Surrogate-model predictions

According to estimated DFT-r2SCAN, Co diffusing interstitially in carbon (Fd-3m, No. 227) (diamond-cubic, +3 charge state) has a migration barrier of 2.35 eV.
According to ML-estimated DFT-HSE06, P migration by the vacancy mechanism in MgO (Fm-3m) (rock-salt, on Mg's site, paired with a vacancy of Mg, charge +1) has a migration barrier of 3.27 eV.
According to ML-DFT-r2SCAN, O diffusing interstitially in aluminium arsenide (F-43m, No. 216) (zinc-blende, neutral) has a migration barrier of 2.09 eV.
At the ML-predicted DFT-r2SCAN level, vacancy-assisted diffusion of substitutional Au on Si sites in carborundum (P63mc, No. 186) (4H, neutral) shows a migration barrier of 4.14 eV.
At the ML-predicted DFT-HSE06 level, Ta diffusing interstitially in elemental silicon (Fd-3m, No. 227) (diamond-cubic, -1 charge state) shows a migration barrier of 2.28 eV.
According to estimated DFT-r2SCAN, Nb diffusing interstitially in zirconium oxide (P21/c, No. 14) (monoclinic, +2 charge state) has a migration barrier of 2.64 eV.
According to surrogate DFT-HSE06, W diffusing interstitially in hafnium dioxide (P21/c, No. 14) (monoclinic, +4 charge state) has a migration barrier of 2.73 eV.
According to estimated DFT-r2SCAN, vacancy-assisted diffusion of substitutional I on O sites in lanthanum(III) oxide (P-3m1, No. 164) (hexagonal, +1 charge state) has a migration barrier of 2.96 eV.
At the ML-estimated DFT-r2SCAN level, C migration by the interstitial mechanism in CdTe (F-43m) (zinc-blende, charge 0) shows a migration barrier of 0.66 eV.
At the ML-predicted DFT-r2SCAN level, N diffusing interstitially in indium sesquioxide (Ia-3, No. 206) (bixbyite, +1 charge state) shows a migration barrier of 1.68 eV.